Machine-learning estimates, not calculations

With estimated r2SCAN+rVV10, we obtain for I-43d Sc<sub>4</sub>C<sub>3</sub>(110) with a Pm-3m TmAu(110) overlayer (remark: this method failed a lab check: work of separation) an ideal work of separation (W<sub>sep</sub>) of 2.23 J/m². Calculations on Cmcm VB(010) with a Fm-3m Cu(111) overlayer with estimated r2SCAN+rVV10 yield an ideal work of separation (W<sub>sep</sub>) of 3.77 J/m². Calculations on P63/mmc Sr(10-10) on Cmcm BaPd(010) with estimated r2SCAN+rVV10 yield an ideal work of separation (W<sub>sep</sub>) of 0.68 J/m². Calculations on P4/mmm CoPt(001) on P6222 NbSi2(0001) with estimated r2SCAN+rVV10 yield an ideal work of separation (W<sub>sep</sub>) of 4.65 J/m². With estimated r2SCAN+rVV10, we obtain for Pm-3m ScPd3(100) on Fm-3m HfN(100) an ideal work of separation (W<sub>sep</sub>) of 3.08 J/m². Calculations on Immm Nb<sub>3</sub>B<sub>4</sub>(101) with a Cmcm NbB(001) overlayer with estimated r2SCAN+rVV10 yield an ideal work of separation (W<sub>sep</sub>) of 4.51 J/m². With estimated r2SCAN+rVV10, we obtain for C2/c Bi<sub>2</sub>Se<sub>3</sub>O<sub>10</sub>(100) with a Pm-3m PrHg(100) overlayer (remark: this method failed a lab check: work of separation) an ideal work of separation (W<sub>sep</sub>) of 5.08 J/m². Calculations on Fd-3m PrPt<sub>2</sub>(100) with a P2<sub>1</sub>3 PdGa(100) overlayer with estimated r2SCAN+rVV10 yield an ideal work of separation (W<sub>sep</sub>) of 2.61 J/m². Calculations on P6<sub>3</sub>/mcm Hf<sub>5</sub>Al<sub>3</sub>N(10-10) with a P6<sub>3</sub>/mmc Os(10-11) overlayer with estimated r2SCAN+rVV10 yield an ideal work of separation (W<sub>sep</sub>) of 5.3 J/m². Calculations on Pm-3m ScRh3(110) on P4/mmm MnPt(001) with estimated r2SCAN+rVV10 yield an ideal work of separation (W<sub>sep</sub>) of 4.82 J/m². With estimated r2SCAN+rVV10, we obtain for the NiAl(110)/TaN-terminated ε-TaN-structured TaN(0001) interface (remark: this method has passed no lab check, and failed one on pairs that react) a separation work of 2.24 J/m². Calculations on P2/c ScNbO<sub>4</sub>(010) with a P6<sub>3</sub>/mmc Ti<sub>2</sub>GaC(0001) overlayer with estimated r2SCAN+rVV10 (remark: this method failed a lab check: work of separation) yield an ideal work of separation (W<sub>sep</sub>) of 2.76 J/m². Calculations on Pmmn CuTe(001) with a Pm-3m ScPt<sub>3</sub>(100) overlayer with estimated r2SCAN+rVV10 yield an ideal work of separation (W<sub>sep</sub>) of 1.8 J/m². Calculations on the Al(111)/LiCl(001) interface with estimated r2SCAN+rVV10 (remark: this method failed a lab check: a work of adhesion's change between two substrates) yield a separation work of 0.25 J/m². Calculations on Pnma TiB(210) on Cmc21 Y3GaO6(110) with estimated r2SCAN+rVV10 (remark: this method failed a lab check: work of separation) yield an ideal work of separation (W<sub>sep</sub>) of 1.44 J/m². Calculations on I-42d MgGeAs<sub>2</sub>(110) with a Pm-3m CoAl(100) overlayer with estimated r2SCAN+rVV10 (remark: this method failed a lab check: work of separation) yield an ideal work of separation (W<sub>sep</sub>) of 3.83 J/m². With estimated r2SCAN+rVV10, we obtain for P-43m Cu<sub>3</sub>TaS<sub>4</sub>(100) with a P-3m1 Rb<sub>2</sub>PtC<sub>2</sub>(10-10) overlayer an ideal work of separation (W<sub>sep</sub>) of 0.83 J/m². Calculations on Pnma CaSc<sub>2</sub>O<sub>4</sub>(001) with a Pm-3m NbO(100) overlayer with estimated r2SCAN+rVV10 (remark: this method failed a lab check: work of separation) yield an ideal work of separation (W<sub>sep</sub>) of 1.99 J/m². Calculations on Cmcm VB(001) with a Fm-3m LaMg<sub>3</sub>(111) overlayer with estimated r2SCAN+rVV10 yield an ideal work of separation (W<sub>sep</sub>) of 2.75 J/m². Calculations on Fm-3m Pt(111) on P6222 TaGe2(0001) with estimated r2SCAN+rVV10 yield an ideal work of separation (W<sub>sep</sub>) of 4.65 J/m². With estimated r2SCAN+rVV10, we obtain for the Sr(001)/MoB(110) interface (remark: this method has passed no lab check, and failed one on pairs that react) a separation work of 1.94 J/m². With estimated r2SCAN+rVV10, we obtain for P4<sub>2</sub>/mnm RuO<sub>2</sub>(110) with a Fm-3m Co<sub>2</sub>FeGa(100) overlayer an ideal work of separation (W<sub>sep</sub>) of 3.71 J/m². Calculations on Pnma LaInO<sub>3</sub>(100) with a Fm-3m Rb<sub>2</sub>Se(110) overlayer with estimated r2SCAN+rVV10 yield an ideal work of separation (W<sub>sep</sub>) of 0.87 J/m². Calculations on F-43m SiGe(110) with a R-3m Sr<sub>2</sub>NBr(10-14) overlayer with estimated r2SCAN+rVV10 yield an ideal work of separation (W<sub>sep</sub>) of 1 J/m². With estimated r2SCAN+rVV10, we obtain for P-3m1 Sm<sub>2</sub>O<sub>2</sub>S(0001) with a Fm-3m Co<sub>2</sub>FeAl(111) overlayer (remark: this method failed a lab check: work of separation) an ideal work of separation (W<sub>sep</sub>) of 2.53 J/m². With estimated r2SCAN+rVV10, we obtain for Cmcm ZrSi<sub>2</sub>(021) with a P6/mmm ZrB<sub>2</sub>(0001) overlayer an ideal work of separation (W<sub>sep</sub>) of 3.92 J/m². Calculations on R-3m LiPb(10-11) on Cmcm YSi(111) with estimated r2SCAN+rVV10 yield an ideal work of separation (W<sub>sep</sub>) of 1.33 J/m². With estimated r2SCAN+rVV10, we obtain for Pm-3m TiIr<sub>3</sub>(100) with a Fm-3m YB<sub>12</sub>(100) overlayer an ideal work of separation (W<sub>sep</sub>) of 5.94 J/m². Calculations on Pm-3m PdCu<sub>3</sub>(111) with a Cmcm ZrGe<sub>2</sub>(010) overlayer with estimated r2SCAN+rVV10 yield an ideal work of separation (W<sub>sep</sub>) of 3.08 J/m². With estimated r2SCAN+rVV10, we obtain for P-3m1 La<sub>2</sub>O<sub>3</sub>(0001) with a R-3m RbSmO<sub>2</sub>(10-14) overlayer an ideal work of separation (W<sub>sep</sub>) of 0.88 J/m². Calculations on the TiAl(101)/rutile-structured SiO<sub>2</sub>(100) interface with estimated r2SCAN+rVV10 (remark: this method failed a lab check: a work of adhesion's change between two substrates) yield a separation work of 0.83 J/m². Calculations on Pm-3m YbHg(111) with a R32 Ni<sub>3</sub>S<sub>2</sub>(21-31) overlayer with estimated r2SCAN+rVV10 yield an ideal work of separation (W<sub>sep</sub>) of 2.17 J/m².